# Estimates from a network trained on simulations for real and hypothetical materials

| Formula | Space group | Method | Resistivity times mean free path [×10⁻¹⁶ Ω m²] |
|---|---|---|---|
| Pd3Ti2Zn3 | P63/mcm | ML-DFT-r2SCAN | 20.3 |
| Fe4Mn3Rh | P4/mmm | ML-DFT-r2SCAN | 15.7 |
| Au5AlSn2 | C2/m | ML-DFT-r2SCAN | 13.1 |
| Rh3Zn2Ni4 | C2/m | ML-DFT-r2SCAN | 12.3 |
| Ca8PdSn2 | C2/m | ML-DFT-r2SCAN | 51.9 |
| La2Pd6BAs | R-3m | ML-DFT-r2SCAN | 28.8 |
| Ni8GaGe2 | Immm | ML-DFT-r2SCAN | 13.9 |
| Ba5RhAu2 | Pbam | ML-DFT-r2SCAN | 41.5 |
| Al2S | P63/mmc | ML-DFT-r2SCAN | 17.9 |
| Mg3HfIn4 | I4/mmm | ML-DFT-r2SCAN | 15.1 |
| Nb2Pd3Ag4 | C2/m | ML-DFT-r2SCAN | 21.4 |
| Ta5Si4 | P63/mcm | ML-DFT-r2SCAN | 18.1 |
| Sc3Mg | Pm-3n | ML-DFT-r2SCAN | 22.1 |
| SrBi2InSn2 | P-3m1 | ML-DFT-r2SCAN | 19.6 |
| Ca2Rh3Ga | R-3m | ML-DFT-r2SCAN | 15.8 |
| FeRhIrAg | F-43m | ML-DFT-r2SCAN | 13.4 |